Neither calculated nor measured, every value below is a machine-learned model's estimate of what the named method would find. Some random noise has been added.

Here the association energy (neutral defects, positive if bound) for Ga on Ge's site next to H on O's site in rutile GeO2 (P42/mnm) is given by surrogate HSE06 as 0.8 eV.
Within the surrogate HSE06 approximation, the binding energy for neutral defects (energy released on pairing) for the F-Ti pair (F_i–Ti_i) in diamond (carbon) takes the value 4.88 eV.
The value we adopt for the surrogate r²SCAN segregation energy (final minus initial energy as the dopant leaves the semiconductor interior for the best interface site) of the gold interstitial sitting between the ScGe (CrB type) film and the SiGe (100) surface (remark: an idealized interface) is -1.4 eV.
Modelling Si on Ge's site next to Te on Ge's site in diamond-cubic Ge (Fd-3m) with surrogate HSE06, one finds that the E_b for neutral defects (isolated defects minus complex) is 0.32 eV.
Question: For a defect pair of a Sb-on-Si substitution and an interstitial Fe atom in zinc-blende GeSi (chemically ordered alloy), what is the pair binding energy for neutral defects (isolated defects minus complex) in surrogate HSE06? Answer: 0.1 eV.
The surrogate HSE06 functional places the total binding energy (neutral cluster relative to all its separate neutral parts, positive if bound) for the Se2NV cluster in elemental silicon at 7.5 eV.
Surrogate r²SCAN predicts the segregation energy per dopant atom for a single bismuth atom replacing Si in the interfacial region of Sb/Si (111) (remark: an idealized interface) to be -1.2 eV.
We report the surrogate r²SCAN dopant segregation energy (positive if the dopant prefers the semiconductor interior to every interface site) for the Ti3Sb/Si (100) heterointerface hosting gallium occupying one Si site (remark: an idealized interface) as -1.2 eV.
The interstitial-to-cluster binding energy obtained with surrogate HSE06 for a dopant-vacancy complex of composition GaV in diamond-cubic Ge (Fd-3m) after capturing the Mn_i defect (remark: all defects neutral) is 3.13 eV.
Next is the Mg_Si substitutional defect at the interface that Si (110) forms with Y (remark: an idealized interface), where surrogate r²SCAN puts the minimum segregation energy (interface minus semiconductor interior, at the most favourable site) at about -1.8 eV.
The surrogate HSE06 result for the E$_b$ for neutral pair from neutral constituents (energy released on pairing) of the Au-H pair ($\mathrm{Au_{i}}$–$\mathrm{H_{C}}$) in 4H-silicon carbide is about 4.8 eV.
Within the surrogate r²SCAN+rVV10 approximation, the relaxed separation work (lower of the values for leaving the impurity on the film or on the substrate) for Al2SiO5 (001) coated with Ru (0001), with 10.6 atoms of fluorine per square nanometre at the boundary (remark: this method failed a lab check: a work of adhesion's change between two substrates) takes the value 1.4 J/m².
The surrogate HSE06 attachment energy (one extra neutral interstitial joining a neutral cluster, positive if bound) for an interstitial ruthenium atom trapped by a dopant-vacancy complex of composition Se4V in diamond cubic Si (Fd-3m) is 1.01 eV.
In this work, the work of separation after relaxation for CuAu (101) on rock salt-structured TaN (110) with phosphorus at an areal density of 13.5 nm^-2 where the two meet (remark: this method has passed no lab check, and failed one on pairs that react) at the surrogate r²SCAN+rVV10 level is 1.6 J/m².
With exchange and correlation described by surrogate r²SCAN+rVV10, the work of adhesion (energy per area to part the interface into relaxed surfaces, leaving the impurity where the energy is lower) for the Pb (001)/Al-terminated Ti2AlN (0001) interface with 4.8e14 magnesium atoms per square centimetre (remark: this method has passed no lab check, and failed one on pairs that react) is about 1.1 J/m².
In this work, the dopant segregation energy (best interface site relative to the semiconductor interior, negative if the interface is preferred) for interstitial oxygen at the SiGe (100) face beneath a layer of Mo (bcc) (remark: an idealized interface) at the surrogate r²SCAN level is -1.6 eV.
Entry for the Ga2V cluster in Ge with a single niobium interstitial attached (remark: all defects neutral): surrogate HSE06 interstitial-to-cluster binding energy = 2.37 eV.
